Approximate values: calculated results with some random noise added.

This section concerns a vacancy of O next to a vacancy of Si in HfSiO4 (I41/amd) (remark: the host may rearrange around v_O–v_Si(+1); v_O–v_Si can rearrange into a lower defect), whose metastable transition level above valence band (+1/0) in approximate r2SCAN is 2.1 eV.
The binding energy (positive if they attract) (between neutral defects) that approximate HSE06 assigns to Al on Ge's site next to As on Ge's site in diamond-cubic Ge (Fd-3m) is about 2.2 eV.
Next is substitutional S on Ge site 4 of plane 2, with 2 Ge and 2 Si nearest neighbors, in wide sample 7 of an amorphous Ti0.50(Si,Ge)0.50 contact to Si0.5Ge0.5, where approximate r2SCAN (VASP, relaxed) puts the shift of the electron barrier at -0.06 eV.
For P-1 HfZrO4(001) [baddeleyite (001)] on I-42d CuBS2(101), the valence offset (film less substrate) at the approximate r2SCAN+rVV10 with HSE06 band edges level of theory is -2.30 eV.
For a defect pair of sulfur on the oxygen site and beryllium on the gallium site in beta-Ga2O3, the binding energy (positive if they attract) (between neutral defects) expected from approximate HSE06 is 0.88 eV.
With exchange and correlation described by approximate r2SCAN+rVV10 with HSE06 band edges, the electron barrier from the lower sheet into the upper for a Mo0.25W0.75Te2/PtSe2 van der Waals heterostructure is about 0.20 eV.
For reference, the approximate HSE06 metastable transition level below conduction band (+2/+1) for a defect pair of nitrogen on the oxygen site and aluminum on the hafnium site in ordered Hf0.5Zr0.5O2 (Pc, an ordered alloy) is 3.93 eV.
As for a defect pair of substitutional sulfur and substitutional germanium in C (Fd-3m), the transition level above valence band (0/-1) with approximate r2SCAN comes out at about 4.8 eV.
Checked the approximate r2SCAN+rVV10 with HSE06 band edges electron barrier for Mo(110) bonded to orthorhombic perovskite-type LaScO3(100) and got about 1.73 eV.
The entry for Si0.5Ge0.5 on (111) Si with Ga substitution for either Ge or Si at the interface (1.95×10¹⁴ per cm²) (remark: the alloy is an ordered stand-in) records the approximate r2SCAN segregation energy (from the interior of Si) as about -0.27 eV.
This section concerns a vacancy of C next to a vacancy of C in C (Fd-3m), whose transition level above valence band (-1/-2) in approximate r2SCAN is 2.2 eV.
As for a defect pair of an oxygen vacancy defect and gallium on the germanium site in rutile GeO2, the metastable transition level below conduction band (+1/0) with approximate HSE06 comes out at 0.56 eV.
In the approximate HSE06 description of N on C's site next to N on C's site in C (Fd-3m), the binding energy (positive if they attract) (N_C(0) + N_C(0) → N_C–N_C(0)) is about 4.28 eV.
According to approximate r2SCAN, the unrelaxed work of separation for a crystalline TiC gate electrode on a-HfO2 (remark: a learned potential made the glass) equals about 1.7 J/m².
This section concerns diffusion of interstitial bromine in ordered Hf0.5Zr0.5O2 (Pc, ordered ferroelectric, q = +1), whose upper bound on the migration barrier (within the (0 1 0) plane) in approximate r2SCAN is 1.92 eV.
What does approximate HSE06 give for the metastable transition level above valence band (-2/-3) of a defect pair of an oxygen vacancy defect and nitrogen on the oxygen site in zircon (ZrSiO4)? 6.36 eV.
The short answer is that the approximate r2SCAN with HSE06 band edges electron barrier for a film of W on Si(001) is 0.81 eV.
